1. SnBi8Se (P3m1): ML-HSE06 hybrid DFT estimated E_gap 0.0 eV
2. RuB₂(110) (Pmmn) deposited on ZnGa₂O₄(111) (Fd3̄m): ML-r²SCAN+rVV10 with HSE06 band edges (remark: this method failed a lab check) Schottky barrier to the conduction band 1.0 eV
3. Ta₂C/AlN(101̄0) interface: ML-r2SCAN meta-GGA specific interfacial energy 2.5 J m-2
4. Zr₅Pd₄Zn (No. 123): ML-r2SCAN meta-GGA bulk resistivity at room temperature 43 μΩ-cm